Learned estimates of DFT results for known or invented materials (not first-principles results).

We ran ML-r²SCAN with HSE06 band edges on interstitial Nd in LiNdGeO4 (Pbcn) (remark: further charges may be stable; 4f levels left out) and found that its (+/0) thermodynamic transition level above the valence band edge is 4.96 eV. We ran an ML model of a learned potential on amorphous SiO₂–La₂O₃–Al₂O₃–Y₂O₃ (60.1 mol% SiO₂, 16.1 mol% La₂O₃, 13.3 mol% Al₂O₃, 10.5 mol% Y₂O₃) and found that its dens. is 3.91 g/cm³. We ran ML-r²SCAN+rVV10 on an isolated Te impurity in Sb (No. 166) and found that its solution enthalpy referenced to the pure solute element is -0.04 eV. When a ScZn/AlN(0001) Schottky contact is calculated with ML-r2SCAN, the interface energy E_int is 1.37 J/m^2. We ran ML-r²SCAN+rVV10 with HSE06 band edges on SrHg(100) (Pm3̄m) on a PbBr₂(100) (Pnma) substrate, coincidence cell 4 (remark: this method failed a lab check) and found that its n-type Schottky barrier is 0.61 eV. When SiBO₂N (No. 46) is calculated with ML-r2SCAN, the formation energy is -2.21 eV per atom. When amorphous CaO–HfO₂–Nb₂O₅ (45.7 mol% CaO, 40 mol% HfO₂, 14.3 mol% Nb₂O₅) is calculated with ML-r²SCAN+rVV10 (remark: a learned potential made the glass), the energy of formation ΔEf is -3.37 eV per atom. We ran ML-r2SCAN on Li₃Tl (No. 225) and found that its predicted band gap Eg is 0.00 eV. When Mg₈Mn₄Ga₉Sn₃ (No. 225) is calculated with ML-r2SCAN, the formation energy is -0.12 eV per atom. We ran ML-r2SCAN on Mg₆Ga₂AgPd (No. 166) and found that its free-carrier plasma frequency is 5.02 eV. We ran ML-HSE06 + spin-orbit coupling on the InₓGa₁₋ₓSb (x = 0.0625)/InAs₁₋ₓPₓ (x = 0.4375) heterojunction, (110) orientation, at the in-plane lattice constant of InP (remark: this method failed a lab check) and found that its barrier height for holes going from the first layer to the second layer is 0.97 eV. We ran ML-r2SCAN on V₂Ru₃Zn (No. 123) and found that its free-carrier plasma frequency is 3.43 eV. We ran ML-r2SCAN on Fe₂NiPt₉(110) surface (No. 123) and found that its electron work function is 5.06 eV. We ran ML-HSEsol on SmNb₂VAs₂O₁₂ (No. 1) (remark: 4f levels left out) and found that its predicted band gap Eg is 3.15 eV. When Al3Cd2Cu3Te2S6 (I-42d) is calculated with ML-HSE06+D3, the predicted band gap Eg is 2.10 eV. We ran ML-r2SCAN on the (011) surface of Mg2CuIn3 (Cmcm) and found that its specific surface energy is 0.59 J/m^2. We ran ML-r²SCAN+rVV10 on K₃CaAlGa₃Ge₄ (No. 8) and found that its bulk modulus B0 is 38.0 GPa. When BaLaAlSi24O51 (Pc) is calculated with ML-r²SCAN+rVV10, the effective mass of electrons is 1.00 mₑ. When RuAl(110) (Pm3̄m) on a Th₃Sb₄(110) (I4̄3d) substrate is calculated with ML-r²SCAN+rVV10 with HSE06 band edges (remark: this method failed a lab check), the n-type Schottky barrier is -0.14 eV. When a NbRh/ZnS(001) Schottky contact is calculated with ML-r²SCAN with HSE06 band edges (remark: this method failed a lab check), the n-type Schottky barrier is 1.10 eV. When the (310) surface of SrLa2PtO5 (P4/mbm) is calculated with ML-r2SCAN, the VBM depth below vacuum is 3.82 eV. When Re₃SiSn₆ (No. 139) is calculated with ML-HSE06, the predicted band gap Eg is 0.00 eV. When Pnma NaMgF3(010) on Pnma GeSe(100) is calculated with ML-r²SCAN+rVV10 (remark: this method failed a lab check), the work of interfacial separation is 0.34 J/m^2. We ran ML-BEEF-vdW, on RPBE's structures on LaNi₂As₂(001) surface (No. 129) and found that its H adsorption energy (BEEF-vdW) is -0.31 eV. When gallium on the sulfur site (Ga_S) in Mg₂ZnS₃ (No. 9) is calculated with ML-r²SCAN with HSE06 band edges (remark: further charges may be stable), the (+/0) thermodynamic transition level above the valence band edge is 2.33 eV. When Ge₃N₄(101̄0) (P31c) covered by MgB₇(010) (Imma) is calculated with ML-r²SCAN+rVV10 with HSE06 band edges, the barrier height for holes going from the film to the substrate is 1.43 eV. When SrCu₃Pt₂ (No. 82) is calculated with ML-r2SCAN, the free-carrier plasma frequency is 3.49 eV. When the Sn(101) (I4₁/amd)/TiP₂(101̄) (C2/m) interface is calculated with ML-r²SCAN+rVV10 (remark: this method failed a lab check), the work of interfacial separation is 1.02 J/m^2. When Ni₂Te₃(0001) surface (No. 163) is calculated with ML-r²SCAN+rVV10, the electron work function is 4.70 eV. We ran ML-r²SCAN+U on the europium–iron anti-site defect pair in Eu₂FeWO₆ (No. 14) (charge: 0) and found that its energy cost of swapping two nearby atoms is 1.88 eV. When SnV4O12 (P-1) is calculated with ML-HSE06, the static εr is 13.7. When the (510) surface of Zn2Cd4HgSe7 (C2221) is calculated with ML-r2SCAN, the specific surface energy is 0.36 J/m^2.